Estimated by a model fitted to DFT

With ML-HSE06, we obtain for La on the Si site next to a K_i interstitial in hafnon, HfSiO4 a binding energy associated with La_Si(-1) + K_i(+1) → La_Si–K_i(0) of 0.78 eV.
Calculations on Al on Ge's site next to Mo on Ge's site in tetragonal GeO2 with estimated HSE06 yield a binding energy of the neutral pair of 3.28 eV.
Calculations on substitutional Y on the Al site directly beside Re occupying one Al site in rhombohedral LaAlO3 with surrogate HSE06 yield a complex binding energy, Re_Al(+1) + Y_Al(0) → Re_Al–Y_Al(+1) of 0.13 eV.
With surrogate HSE06, we obtain for Cu on the Hf sublattice with O at an interstitial site as its nearest neighbour in monoclinic HfO2 a binding energy associated with Cu_Hf(-2) + O_i(-2) → Cu_Hf–O_i(-4) of -0.13 eV.